potassium silver niobium sulfide (K2AgNbS4) in Fddd
functional: ML-r2SCAN
formation energy: -1.17 eV/atom

Bi2Sb2TeSe5 in Pm
functional: ML-r2SCAN+rVV10
formation energy: -0.32 eV/atom

Mg2Ge2Ga15 in P4/mmm
functional: ML-r2SCAN
formation energy: 0.11 eV/atom

Ba6Ag3Sb9Pt2Au12 in P3m1
functional: ML-r2SCAN
formation energy: -0.62 eV/atom

potassium rubidium molybdenum oxide (KRbMo2O6) in Pmm2
functional: ML-r2SCAN
formation energy: -2.20 eV/atom

lead silver telluride (Pb15AgTe16) in Im-3m
functional: ML-revTPSS
formation energy: -0.35 eV/atom

As3SbO6 in R-3m
functional: ML-r2SCAN+rVV10
formation energy: -1.24 eV/atom

Mg2MoAl3 in R-3m
functional: ML-r2SCAN
formation energy: -0.13 eV/atom